| crystal | symmetry | method | ratio of bulk to shear moduli (K/G) |
|---|---|---|---|
| Ti3Fe4Co3P2Ir3 | Pc | ML-DFT-r2SCAN | 2.32 |
| Bi2LiMnO6 | No. 1 | ML-r2SCAN+U | 1.87 |
| Co2NiW | No. 139 | ML-DFT-r2SCAN | 2.16 |
| BiRbSe2 | No. 166 | ML-r2SCAN+rVV10 | 1.75 |
| Au4Cu3GaIn9Rh12 | No. 189 | ML-DFT-r2SCAN | 3.27 |
| Ga2HgMn2Ni3 | No. 115 | ML-DFT-r2SCAN | 3.53 |
| TiFeIrP2 | P3221 | ML-DFT-r2SCAN | 2.25 |
| Al27BaCr2Pt4Sr2 | No. 191 | ML-DFT-r2SCAN | 1.56 |